ML-r2SCAN gives monoclinic ZrY5Si6 (C2/m) a 650 nm reflectance of 49.6 %.

ML-r2SCAN predicts that cubic Ni2MgGe (Fm-3m) has an interband ε2 at 0.5 eV of 12.8.

ML-r2SCAN with spin–orbit coupling gives SrAl4SiSnHgSb8 (C2/c) a valence-band spin splitting of 0.08 meV.

ML-r2SCAN shifted to the HSE06 gap predicts that orthorhombic Cs3O2F2 (Immm) has an estimated absorption onset relative to the band gap of 1.814 eV.

ML-r2SCAN+rVV10 predicts that tetragonal Ca2Hf2SrO (P4/mmm) has a net magnetic moment μ of 0.001 μB/atom.

ML-r2SCAN gives monoclinic iridium pentafluoride (IrF5) (C2/m) a net magnetic moment μ of 0.001 μB/atom.

ML-r2SCAN gives hexagonal AlCuY (P-62m) a C12 of 46 GPa.

ML-r2SCAN gives tetragonal Zn4Ir3RhLa2 (P-4m2) a width of the photon-energy range with hyperbolic dispersion of 0.000 eV.

ML-r2SCAN+rVV10 gives a (010)-oriented surface of orthorhombic Rb2Se5 (P2_12_12_1) an estimated energy gap at the surface of 0.91 eV.

ML-r2SCAN predicts that orthorhombic NiMgSi (Pnma) has an interband ε2 at 0.75 eV of 46.7.

ML-r2SCAN gives rhombohedral AgSi2SeS3 (R-3m) a 550 nm reflectance of 21.1 %.

ML-r2SCAN+rVV10 predicts that Sc (0001) on a ZrO2 (101) (tetragonal zirconia type) substrate (remark: this method failed a lab check) has a wetting angle of 36 deg.